# Properties predicted by machine learning for known or invented materials

Task: estimate the ML-r²SCAN with HSE06 band edges result for a B monovacancy in OB$_2$ (space group P2$_1$/c) (optimal growth conditions for forming the defect) (remark: further charges may be stable).
Answer: defect formation energy at mid-gap 2.71 eV

Task: estimate the ML-r²SCAN with HSE06 band edges result for N incorporated on the S sublattice in Zn$_2$OS (space group I$\bar{4}$2d) (optimal growth conditions for forming the defect) (remark: further charges may be stable).
Answer: defect formation energy at mid-gap 2.09 eV

Task: estimate the ML-r²SCAN with HSE06 band edges result for Mg on Lu's site in LuNbO4 (space group Pnc2) (in the growth that favours it most) (remark: further charges may be stable).
Answer: defect formation energy at mid-gap 0.56 eV

Task: estimate the ML-r²SCAN+rVV10 with HSE06 band edges result for a Cd-on-Ge antisite defect in Ag$_2$CdGeS$_4$ (space group I$\bar{4}$2m) (optimal growth conditions for forming the defect) (remark: further charges may be stable).
Answer: defect formation energy at mid-gap 1.85 eV

Q: What does ML-r²SCAN with HSE06 band edges give for an Al monovacancy in Al$_2$GeSe (space group I$\bar{4}$2d) (optimal growth conditions for forming the defect) (remark: further charges may be stable)?
A: The defect formation energy at mid-gap is 2.18 eV.

Task: estimate the ML-r²SCAN with HSE06 band edges result for W on Nb's site in LiNbO3 (space group R-3) (in the growth that favours it most) (remark: further charges may be stable).
Answer: defect formation energy at mid-gap -1.11 eV

Task: estimate the ML-r²SCAN with HSE06 band edges result for a Sb-on-Mg antisite defect in anti-bixbyite Mg$_3$Sb$_2$ (optimal growth conditions for forming the defect) (remark: further charges may be stable).
Answer: defect formation energy at mid-gap 1.66 eV

Task: estimate the ML model of the study of a defect (r²SCAN, against HSE06's band edges) result for Al incorporated on the Ge sublattice in ordered Sn$_{0.5}$Ge$_{0.5}$O$_2$ (space group Cmmm) (remark: further charges may be stable).
Answer: defect formation enthalpy at mid-gap E$_F$ under the growth conditions most favourable to the defect 0.98 eV

Q: What does ML-r²SCAN+rVV10 with HSE06 band edges give for Li incorporated on the Cd sublattice in CdSiSb$_2$ (space group I$\bar{4}$2d) (optimal growth conditions for forming the defect) (remark: further charges may be stable)?
A: The defect formation energy at mid-gap is 0.18 eV.

Q: What does ML-r²SCAN+rVV10 with HSE06 band edges give for S vacancy in BaBS3 (space group P1) (in the growth that favours it most) (remark: further charges may be stable)?
A: The defect formation energy at mid-gap is 0.84 eV.

Task: estimate the ML-r²SCAN with HSE06 band edges result for interstitial H in Sr2FeTaO6 (space group I4/m) (in the growth that favours it most) (remark: further charges may be stable).
Answer: defect formation energy at mid-gap 0.83 eV

Task: estimate the ML model of the study of a defect (r²SCAN+rVV10, against HSE06's band edges) result for an interstitial Li atom in orthorhombic MgCu₂SiTe₄ (space group Pmn2₁) (remark: further charges may be stable).
Answer: defect formation enthalpy at mid-gap E$_F$ under the growth conditions most favourable to the defect 1.16 eV